# Neural-network predictions for real and hypothetical materials

Q: What does ML-r2SCAN+rVV10 give for a film of ZrS2 (0001) [P-3m1] on Si (110) [Fd-3m], coincidence cell 2 (remark: this method failed a lab check)?
A: The work of separation is 0.70 J/m².